Machine-learning estimates, not calculations

surrogate r2SCAN+rVV10 run on P-3m1 Ta2C(10-10) on P63/mmc NbSe2(0001) finished: W_sep = 2.54 J m⁻²
surrogate r2SCAN+rVV10 run on trigonal HfTe2 (0001) on hexagonal Al5C3N (0001) (remark: this method failed a lab check: work of separation) finished: W_sep = 0.44 J m⁻²
surrogate r2SCAN+rVV10 run on body-centered cubic W (100) on CaF2-type NiSi2 (110) finished: W_sep = 4.44 J m⁻²
surrogate r2SCAN+rVV10 run on tetragonal Ba2PbO4 (001) on hexagonal KSnAs (10-10) finished: W_sep = 0.9 J m⁻²
surrogate r2SCAN+rVV10 run on Fm-3m NiSi2(111) on Pnma PbCl2(001) (remark: this method failed a lab check: work of separation) finished: W_sep = 0.48 J m⁻²
surrogate r2SCAN+rVV10 run on cubic Si (100) on SnSe (010) [Cmcm] finished: W_sep = 1.03 J m⁻²
surrogate r2SCAN+rVV10 run on hexagonal Nb3S4 (11-20) on cubic LaSn3 (100) finished: W_sep = 1.2 J m⁻²
surrogate r2SCAN+rVV10 run on body-centered cubic W (111) on cubic Si (100) (remark: this method failed a lab check: work of separation) finished: W_sep = 4.26 J m⁻²
surrogate r2SCAN+rVV10 run on orthorhombic Pd2B (110) on α-Ti2Se (110) finished: W_sep = 3.09 J m⁻²
surrogate r2SCAN+rVV10 run on zinc-blende BN (110) on tetragonal MgH2 (110) finished: W_sep = 1.61 J m⁻²
surrogate r2SCAN+rVV10 run on cubic ZrRu (110) on rhombohedral KTbS2 (10-14) (remark: this method failed a lab check: work of separation) finished: W_sep = 1.73 J m⁻²
surrogate r2SCAN+rVV10 run on B2 SmRh (111) on cubic LaPt2 (111) finished: W_sep = 3 J m⁻²